crystal	method	remark	work of separation [J/m²]
Na (110) on BaSO4 (001)	ML-r2SCAN+rVV10	this method failed a lab check	0.3
Pb (001) on rutile-structured TiO2 (110)	ML-r2SCAN+rVV10	this method failed a lab check	0.8
Al (111) on B-terminated W2B (001)	ML-r2SCAN+rVV10	this method failed a lab check	3.0
AgMg (110) on HfGeO4 (112)	ML-r2SCAN+rVV10	this method failed a lab check	2.0
Au (111) on Mg-terminated KMgF3 (001)	ML-r2SCAN+rVV10	this method failed a lab check	0.5
Ta (110) on YB2 (10−11)	ML-r2SCAN+rVV10	this method failed a lab check	3.6
CuZn(110) on Li2O(110) (antifluorite structure)	ML-r2SCAN+rVV10	this method failed a lab check	1.0
Ca (001) on GaPO4 (01−12)	ML-r2SCAN+rVV10	this method failed a lab check	2.5
Pt(111) on TaSi2(11−21) (C40 structure)	ML-r2SCAN+rVV10	this method failed a lab check	4.8
Sn (100) on Sc-terminated ScB2 (0001)	ML-r2SCAN+rVV10	this method failed a lab check	2.7
La (001) on B-terminated AlB2 (0001)	ML-r2SCAN+rVV10	this method failed a lab check	3.8
V (110) on Ti-terminated TiB2 (0001)	ML-r2SCAN+rVV10	this method failed a lab check	5.1
CuAu (101) on PbWO4 (101)	ML-r2SCAN+rVV10	this method failed a lab check	0.6
Ca (111) on Ta-terminated Ta2N (0001)	ML-r2SCAN+rVV10	this method failed a lab check	2.4
Cu (111) on AlF3 (10−10)	ML-r2SCAN+rVV10	this method failed a lab check	0.2
CuAu (101) on PbWO4 (001)	ML-r2SCAN+rVV10	this method failed a lab check	0.6
Y(0001) on BeO(10−10) (wurtzite structure)	ML-r2SCAN+rVV10	this method failed a lab check	1.1
Os (0001) on LaScO3 (001)	ML-r2SCAN+rVV10	this method failed a lab check	1.7
Cd (0001) on CaWO4 (001)	ML-r2SCAN+rVV10	this method failed a lab check	0.3
Sb (0001) on corundum-structured Al2O3 (11−20)	ML-r2SCAN+rVV10	this method failed a lab check	0.4
Ga(010) on InTaO4(010) (wolframite structure)	ML-r2SCAN+rVV10	this method failed a lab check	1.2
Al3Sc (111) on NbB (111)	ML-r2SCAN+rVV10	this method failed a lab check	3.3
Cd (0001) on IrO2 (110)	ML-r2SCAN+rVV10	this method failed a lab check	2.0
Mo (110) on ZnO (10−10)	ML-r2SCAN+rVV10	this method failed a lab check	2.3
CuZn (110) on TiO2-terminated SrTiO3 (001)	ML-r2SCAN+rVV10	this method failed a lab check	0.9
Ca(111) on MoC(10−11) (tungsten carbide structure)	ML-r2SCAN+rVV10	this method failed a lab check	2.2
Ga (010) on B-terminated NbB2 (0001)	ML-r2SCAN+rVV10	this method failed a lab check	2.4
Ag (111) on ZnGa2O4 (001)	ML-r2SCAN+rVV10	this method failed a lab check	1.0
Rh(111) on MoO2(100) (tugarinovite structure)	ML-r2SCAN+rVV10	this method failed a lab check	2.0
Nb (110) on B-terminated AlB2 (0001)	ML-r2SCAN+rVV10	this method failed a lab check	5.5
CuPd(110) on TiAl-ended Ti3AlN(111) (antiperovskite structure)	ML-r2SCAN+rVV10	this method failed a lab check	4.7
Rh (111) on B-terminated HfB2 (0001)	ML-r2SCAN+rVV10	this method failed a lab check	5.2